Neural-network predictions for known or invented materials (not simulated directly)

Q: What does ML-DFT (r2SCAN) give for SMnSc (P4/nmm, No. 129) (remark: without LO-TO splitting)?
A: The highest phonon wavenumber at q = 0 (without LO–TO splitting) is 326 1/cm.

Q: What does ML-DFT (r2SCAN) give for Na2MgTe2 (Cmc21) (remark: without LO-TO splitting)?
A: The highest phonon wavenumber at q = 0 (without LO–TO splitting) is 267 1/cm.

Q: What does ML-DFT (r2SCAN) give for CaBe2As2 (P-3m1, No. 164) (remark: without LO-TO splitting)?
A: The highest phonon wavenumber at q = 0 (without LO–TO splitting) is 476 1/cm.

Task: estimate the ML-r2SCAN+rVV10 result for Cs3Ca2Cl7 (I4/mmm, No. 139) (remark: without LO-TO splitting).
Answer: highest phonon wavenumber at q = 0 (without LO–TO splitting) 288 1/cm

Q: What does ML-DFT (r2SCAN) give for RbFeO3 (Pnma, No. 62) (remark: without LO-TO splitting)?
A: The highest phonon wavenumber at q = 0 (without LO–TO splitting) is 809 1/cm.

Q: What does ML-DFT (r2SCAN) give for GdSc(BO3)2 (P-1, No. 2) (remark: without LO-TO splitting)?
A: The highest phonon wavenumber at q = 0 (without LO–TO splitting) is 1309 1/cm.

Q: What does ML-DFT (r2SCAN) give for K2S2O3 (P-1, No. 2) (remark: without LO-TO splitting)?
A: The highest phonon wavenumber at q = 0 (without LO–TO splitting) is 1127 1/cm.

Q: What does ML-DFT (r2SCAN) give for Bi2CaSnO6 (P21/c) (remark: without LO-TO splitting)?
A: The highest phonon wavenumber at q = 0 (without LO–TO splitting) is 607 1/cm.

Q: What does ML-DFT (r2SCAN) give for Tb2O2Se (P2_1/c, No. 14) (remark: without LO-TO splitting)?
A: The highest phonon wavenumber at q = 0 (without LO–TO splitting) is 543 1/cm.

Task: estimate the ML-r2SCANh result for Zn2IBr5 (C2, No. 5) (remark: without LO-TO splitting).
Answer: highest phonon wavenumber at q = 0 (without LO–TO splitting) 246 1/cm

Task: estimate the ML-DFT (r2SCAN) result for Zr3TiBe16FeOs3 (P-1, No. 2) (remark: without LO-TO splitting).
Answer: highest phonon wavenumber at q = 0 (without LO–TO splitting) 706 1/cm

Q: What does ML-r2SCAN+rVV10 give for Y3C3Br4Cl8O3 (C2) (remark: without LO-TO splitting)?
A: The highest phonon wavenumber at q = 0 (without LO–TO splitting) is 1927 1/cm.